Learned estimates of DFT results for materials that may not exist.

At the ML-r²SCAN level, Fe₄O₃(AsO₄)₂ (P1̄) shows an ε_elec from r2SCAN of 5.1.
At the ML-r2SCAN+rVV10 level, SiZnAlOx glass (Si:Zn:Al = 46:34:20) (remark: a learned potential made the glass) shows a modulus of elasticity of 80 GPa.
At the ML-r2SCAN+D3 level, Si–Sb–Te–Se glass (4 at.% Si, 10 at.% Sb, 23 at.% Te and 63 at.% Se) (remark: a learned potential made the glass) shows an estimated Eg (without band tails) of 1.1 eV.
At the ML-r²SCAN level, CaAu6In2 (C2/m) shows a B0 of 94 GPa.
According to ML-r2SCAN+rVV10, Pd(111) on MgTiO3(0001) (ilmenite structure) (remark: this method failed a lab check) has a work of separation of 1.0 J m-2.
According to ML-r2SCAN+rVV10 on a learned potential's paths, Li vacancy hopping in Li₂SnSe₃ (Cc) (ion charge: 1, path: the easiest) has a migration energy of 0.4 eV.
At the ML-r2SCAN+D4 level, the V₂BiSb₂ (0001) surface (R3̄m) shows an E_surf of 0.2 J m-2.
At the ML model of a dielectric-dependent hybrid + spin-orbit coupling level, the interface of BaHf₀.₇₅Ti₀.₂₅O₃ with La₀.₅Y₀.₅ScO₃ grown on BaSnO₃(001) (remark: this method failed a lab check) shows a valence band discontinuity ΔEv (positive if higher in BaHf₀.₇₅Ti₀.₂₅O₃) of -0.1 eV.
At the ML-HSE level, NaAc(SO4)2 (P-1) shows an estimated VBM–CBM gap of 7.9 eV.
At the ML-r2SCAN+rVV10 level, amorphous Si51Sr49 oxynitride with 45% N (remark: a learned potential made the glass) shows a formation energy E_f of -2.3 eV/atom.
At the ML-r²SCAN level, La₄Ti₆ZnPt₂N₄ (C2) shows a resistivity ρ at 300 K of 98 μΩ-cm.
At the ML-r2SCAN+rVV10 level, P2/c InNbO₄(110) deposited on C2/c BiVO₄(010) (remark: this method failed a lab check) shows a work of separation of 1.2 J m-2.
According to ML-GGA-PBEsol, ScRhB₄ (Pbam) has a resistivity ρ at 300 K of 38 μΩ-cm.
According to ML-r²SCAN, TaMnCo14Ir6 (P-6m2) has an estimated VBM–CBM gap of 0.0 eV.
According to ML-HSE, an As vacancy defect in ZnAs (P6̄2m) (remark: further charges may be stable) has a trap level Et − Ev (0/1+) of 0.4 eV.
According to ML-r2SCAN+rVV10 with HSE06 band edges, I-42d AgGaSe2(101) on Fd-3m Ge(100), fit 2 has a valence band discontinuity ΔEv (positive if higher in AgGaSe₂) of -1.1 eV.
According to ML-HSE, KSr₂Al₂S₈ (P2₁) has an estimated VBM–CBM gap of 2.3 eV.
At the ML-r2SCAN+rVV10 level, Tl₂Pb₃UTe₆ (Pmn2₁) shows an electron effective mass of 7 mₑ.
At the ML-HSE level, the CaHgMo₂O₈ (121) surface (P2/c) (from the bulk band edges) shows an ionisation energy of 8.3 eV.
At the ML-DD-RSH-CAM level, Se vacancy in Cu2CdSiSeS3 (Cm) (remark: further charges may be stable) shows a trap level Et − Ev (1-/0) of 2.4 eV.
According to ML-r2SCAN+rVV10 with HSE06 band edges, the P6₃/mmc Ti₂InN(0001)/P4₂/mnm TiO₂(100) interface (remark: this method failed a lab check) has an n-type Schottky barrier height of 0.4 eV.
According to ML-r²SCAN, Si-Zr-O-N glass (cation ratio Si:Zr = 93:7, N/(N+O) = 0.41) (remark: a learned potential made the glass) has a dielectric constant κ (static) of 6.5.
At the ML-r2SCAN+rVV10 level, the YMoFe (0001) surface (R3̄m) shows an E_surf of 1.8 J m-2.
At the ML-r²SCAN level, YRh₂B₂ (Fddd) shows an ωp of 3.9 eV.
At the ML-HSE level, NiMnO₃ (Pnma) shows an estimated VBM–CBM gap of 2.5 eV.
According to ML-r²SCAN, CoIrF₆ (I4̄m2) has a hole effective mass of 9 mₑ.
According to ML-r2SCAN, averaged at 300 K, over all directions, Ba(N3)Br (P21/m) has a mean hole effective mass mh* of 4 mₑ.
At the ML-r²SCAN level, a film of crystalline Ti₃ZrN₄ on a-HfO₂ (remark: a learned potential made the glass) shows an unrelaxed work of adhesion of 1.9 J m-2.
According to ML-r2SCAN+rVV10 with HSE06 band edges, Ta(110) on YPO4(100) (zircon structure) has an n-type Schottky barrier height of 3.2 eV.
According to ML-r2SCAN+rVV10, the rutile-structured SnO₂(110)/TiAl(101) interface (remark: this method failed a lab check) has a work of separation of 3.0 J m-2.
At the ML-HSE level, Ag₂Al₂O(ErO₃)₂ (P3̄1c) (remark: 4f levels left out) shows an estimated VBM–CBM gap of 3.4 eV.
At the ML-r²SCAN level, PbAl₆Te₈ (R3̄) shows an enthalpy of formation of -0.5 eV/atom.